| Formula | Space group | Method | ω$_{p}$ [eV] |
|---|---|---|---|
| Pt$_{12}$In$_{3}$Sn | P4/mmm | ML-r²SCAN | 3.43 |
| PrCr$_{3}$Ni$_{2}$AsP$_{2}$ | I4/mmm | ML-r²SCAN | 2.25 |
| La$_{6}$RuAs$_{2}$ | P-62m | ML-r²SCAN | 1.95 |
| PrNi$_{4}$B | P6/mmm | ML-r²SCAN | 3.41 |